# ML estimates for possibly hypothetical materials

When YRh4Zn8 (I4/mmm, no. 139) is calculated with ML-r2SCAN, the estimated VBM–CBM gap is 0.00 eV.